Machine-learning estimates, not calculations

compound	symmetry	system	method	remark	result
HfZrO4	Pc	Sb on Zr's site next to Sc on Hf's site, an ordered alloy	ML-estimated HSE06 hybrid DFT	shallow levels aren't counted	transition level ε(0/2-) measured from the VBM 4.06 eV
baddeleyite-type HfO2	-	interstitial Fe complexed with an I-for-O substitution	ML-estimated HSE06 hybrid DFT	shallow levels aren't counted	transition level ε(2+/+) measured from the VBM 3.26 eV
monoclinic Ga2O3	-	Sn-for-Ga substitution complexed with a B-for-Ga substitution	estimated HSE06 hybrid DFT	shallow levels aren't counted	transition level ε(2+/+) measured from the VBM 0.24 eV